Calculated results with some random noise added

approximate HSE06 predicts that a nearest-neighbor pair of Y replacing a Zr atom and Ca in place of one Zr atom in monoclinic ZrO2 (space group P21/c) (remark: the host may rearrange around Ca_Zr–Y_Zr(0); the host may rearrange around Ca_Zr(0)) has a reaction energy gain for Ca_Zr(0) + Y_Zr(0) → Ca_Zr–Y_Zr(0) of 1.23 eV. approximate HSE06 gives a Ti atom occupying a Hf site paired with Zr at a Hf site in polar orthorhombic HfO2 a binding energy (positive if they attract) (between neutral defects) of -0.15 eV. approximate HSE06 predicts that Be on Si's site next to N on C's site in 4H-SiC has a neutral binding energy of 3.56 eV.